Estimated by a model fitted to DFT

[ML-estimated HSE06] beta-Ga2O3, Ti-on-Ga substitution in the first coordination shell of Ti substituting for Ga (remark: shallow levels aren't counted): thermodynamic +1/0 level above the valence band = 3.63 eV